A fitted model's guesses for real and hypothetical materials (not calculations)

The (110) surface of BCeO12P4 (C2/c) (from the bulk band edges) was studied in ML-HSE06 hybrid DFT, where its E_vac − E_VBM equals 7.48 eV.